ML estimates for possibly hypothetical materials (not calculations).

At the ML-DFT-r2SCAN level, tetragonal lutetium pyrogermanate in P4₃2₁2, tetragonal shows a maximum squared thickness-shear coupling factor of 0.0 %. According to ML-PBEsol+U, Ce2P3O9 in P21 has a maximum squared thickness-shear coupling factor of 1.1 %. At the ML-r²SCAN+rVV10 and r²SCAN level, tetragonal CaCu₂GeO₄ in I4̄, tetragonal shows a maximum squared thickness-shear coupling factor of 21.8 %. At the ML-r²SCAN+rVV10 and r²SCAN level, tetragonal Bi₂ORa₄ in I4mm, tetragonal shows a maximum squared thickness-shear coupling factor of 2.7 %.